Learned estimates of DFT results for materials that may not exist (not simulated directly):

1. CoPt contact on GaN(0001): ML-r²SCAN with HSE06 band edges (remark: this method failed a lab check) electron barrier 1.58 eV
2. CsSeSbS4 in Cmc21, (110) surface: ML-r²SCAN+rVV10 surface energy 0.25 J/m2
3. interface of AlP with GaPSb (Sb content 18.75%) on a (001) GaAs substrate: ML-HSE06 + spin-orbit coupling (remark: this method failed a lab check) hole barrier from the first layer into the second -0.92 eV
4. magnesium indium oxide in Fd$\bar{3}$m, no. 227: ML-r2SCAN formation energy -2.13 eV/atom